Estimated by a model fitted to DFT

With ML-estimated r2SCAN+rVV10, we obtain for P-4m2 AlGaAs2(100) [zincblende (110)] on Cc Cu2GeSe3(010) a work of separation of 1.64 J/m².
With ML-estimated r2SCAN+rVV10, we obtain for P3$_1$21 selenium (10-10) with a Fm-3m nickel disilicide (111) overlayer (remark: this method failed a lab check: work of separation) a work of separation of 1.11 J/m².
Calculations on a film of RbTmS2 (0001) on Ag2BaSnSe4 (010) with ML-estimated r2SCAN+rVV10 yield a work of separation of 0.34 J/m².
Calculations on Cmc2$_1$ dicesium trisulfide (110) with an I4/mmm Ba$_2$ZrO$_4$ (001) overlayer with ML-estimated r2SCAN+rVV10 yield a work of separation of 0.24 J/m².
With ML-estimated r2SCAN+rVV10, we obtain for Pnma barium carbonate (101) with an Im-3m iron (110) overlayer (remark: this method failed a lab check: work of separation) a work of separation of 0.66 J/m².
With ML-estimated r2SCAN+rVV10, we obtain for Pnma tin sesquisulfide (101) with a F-43m zinc sulfide (110) overlayer a work of separation of 0.29 J/m².
With ML-estimated r2SCAN+rVV10, we obtain for R-3c LaCuO3(10-14) on P-4m2 InGaP2(112) [zincblende (110)] (remark: this method failed a lab check: work of separation) a work of separation of 2.53 J/m².
Calculations on Pm-3m MgAu (100) with a Cmcm SrSn (001) overlayer with ML-estimated r2SCAN+rVV10 yield a work of separation of 1.71 J/m².
With ML-estimated r2SCAN+rVV10, we obtain for Pnma calcium stannate (100) with a Pm-3m ThRh$_3$ (110) overlayer (remark: this method failed a lab check: work of separation) a work of separation of 2.78 J/m².
With ML-estimated r2SCAN+rVV10, we obtain for C2/m CuAl (11-2) with a Pm-3m LaPb$_3$ (110) overlayer a work of separation of 1.8 J/m².
With ML-estimated r2SCAN+rVV10, we obtain for P6$_3$/mmc Ta$_3$AlC$_2$ (0001) with a Pm-3m NdZn (111) overlayer a work of separation of 3.55 J/m².
With ML-estimated r2SCAN+rVV10, we obtain for Pm-3m ScPd$_3$ (111) with a P4$_1$2$_1$2 Ti$_5$Si$_4$ (001) overlayer a work of separation of 3.31 J/m².
With ML-estimated r2SCAN+rVV10, we obtain for Im-3m tantalum (110) with a Fd-3m HfMo$_2$ (111) overlayer a work of separation of 5.72 J/m².
With ML-estimated r2SCAN+rVV10, we obtain for Cmcm Hf$_3$AlN (010) with an Im-3m niobium (110) overlayer a work of separation of 3.99 J/m².
With ML-estimated r2SCAN+rVV10, we obtain for I4/mmm BaO2(001) on P4/nmm CaHCl(001) a work of separation of 0.46 J/m².
With ML-estimated r2SCAN+rVV10, we obtain for Ir(001) on HfSiO4(101) (zircon structure) (remark: this method failed a lab check: a work of adhesion's change between two substrates) a work of separation of 1.83 J/m².
With ML-estimated r2SCAN+rVV10, we obtain for P63/mmc Ta4AlC3(0001) on I4/mmm NbPd3(001) a work of separation of 5.24 J/m².
Calculations on P2$_1$/m vanadium pentoxide (001) with a Pnma yttrium fluoride (010) overlayer with ML-estimated r2SCAN+rVV10 yield a work of separation of 0.16 J/m².
With ML-estimated r2SCAN+rVV10, we obtain for a zirconium (0001) coating on aluminum nitride (10−10) (remark: this method failed its lab check) a work of separation of 2.88 J/m².
Calculations on P42/mnm SnO2(110) on I41/a HfGeO4(112) with ML-estimated r2SCAN+rVV10 yield a work of separation of 1.89 J/m².
Calculations on R-3m RbDyS2(11-20) on R-3m NaHoS2(0001) with ML-estimated r2SCAN+rVV10 yield a work of separation of 0.6 J/m².
Calculations on P4$_2$/ncm gold(I) iodide (001) with a P6$_3$/mmc vanadium phosphide (10-10) overlayer with ML-estimated r2SCAN+rVV10 (remark: this method failed a lab check: work of separation) yield a work of separation of 0.32 J/m².
Calculations on P63/mmc Hf(0001) on P63/mcm Y5Ge3(0001) with ML-estimated r2SCAN+rVV10 yield a work of separation of 2.9 J/m².
Calculations on Fm-3m potassium hexachloroplatinate (110) with a Fm-3m copper (111) overlayer with ML-estimated r2SCAN+rVV10 (remark: this method failed a lab check: work of separation) yield a work of separation of 0.55 J/m².